Machine-learning estimates for materials that may not exist (not calculations)

## Ni$_3$P$_2$ (space group P4/nmm)
ML-r²SCAN results
bulk modulus: 176 GPa

## MgSb (space group P6$_3$/mmc)
ML-r²SCAN results
bulk modulus: 47 GPa

## CsAsS$_4$ (space group P2$_1$2$_1$2$_1$)
ML-r²SCAN+rVV10 results
bulk modulus: 12 GPa

## iridium disulphide (IrS$_2$) (space group Pa$\bar{3}$)
ML-r²SCAN results
bulk modulus: 175 GPa

## MgAu$_2$Se$_3$O$_{12}$ (space group R3m)
ML-r²SCAN results
bulk modulus: 41 GPa

## SrGa$_2$TiO$_6$ (space group C2/c)
ML-r²SCAN results
bulk modulus: 87 GPa

## Ti$_3$Ca$_2$Al (space group P4/mmm)
ML-r²SCAN results
bulk modulus: 50 GPa

## Cs$_3$Ba$_2$VS$_6$ (space group C2/c)
ML-r²SCAN+rVV10 results
bulk modulus: 24 GPa

## Sr$_{12}$Mg$_4$Al$_{21}$Rh$_{15}$ (space group P1)
ML-r²SCAN results
bulk modulus: 68 GPa

## MgPt$_5$Ge (space group P4/mmm)
ML-r²SCAN results
bulk modulus: 202 GPa

## TiTl2Ga2O8 (space group P222)
ML-r²SCAN results
bulk modulus: 152 GPa

## LaWO4Br (space group P-1)
ML-r²SCAN results
bulk modulus: 52 GPa

## InGeSiAs (space group R3m)
ML-r²SCAN+rVV10 results
bulk modulus: 70 GPa

## Hf$_3$CrRe$_2$B$_{12}$ (space group P3)
ML-r²SCAN results
bulk modulus: 274 GPa

## ZrAl$_2$Ga$_8$Pd$_3$ (space group Pnma)
ML-r²SCAN results
bulk modulus: 111 GPa

## InFeNiSn3 (space group P21)
ML-r²SCAN results
bulk modulus: 79 GPa

## YSc$_{10}$Si$_2$Sb$_{10}$Pd (space group P4/nmm)
ML-r²SCAN results
bulk modulus: 77 GPa

## Rb$_2$ZrMn$_2$As$_2$P$_4$O$_{20}$ (space group P$\bar{1}$)
ML-r²SCAN results
bulk modulus: 54 GPa

## Na2Mo(SeO4)2·6H2O (space group P21/c)
ML-r²SCAN+U results
bulk modulus: 27 GPa

## Fe$_2$TeB$_2$ (space group P6$_3$/mmc)
ML-r²SCAN results
bulk modulus: 79 GPa

## Ra$_{14}$Sr$_8$CeNp$_7$Co$_2$O$_{48}$ (space group C2/m)
ML-r²SCAN+U results
bulk modulus: 99 GPa

## RbGaAs$_2$ (space group I$\bar{4}$)
ML-r²SCAN+rVV10 results
bulk modulus: 33 GPa

## Sb$_2$Po$_2$Se (space group R$\bar{3}$m)
ML-r²SCAN+rVV10 results
bulk modulus: 34 GPa

## In2CuSn2Sb (space group C2/m)
ML-r²SCAN results
bulk modulus: 51 GPa